Crystal  Symmetry  System  Theory  Remark  Result
bilayer TaSe2  -  -  ML-r²SCAN+rVV10  this method failed a lab check  W_sep 0.359 J/m2
ScTm3S6  Ia-3  (111)-oriented surface  ML-r²SCAN+rVV10  -  E_surf 0.76 J/m2
Fm-3m Ag(110) on R-3m RbLuS2(10-14)  -  -  ML-r²SCAN+rVV10  this method failed a lab check  ideal work of separation 0.81 J/m2
GaZnCuPd  F-43m  -  ML-r2SCAN meta-GGA  -  plasma energy ħω_p 8.70 eV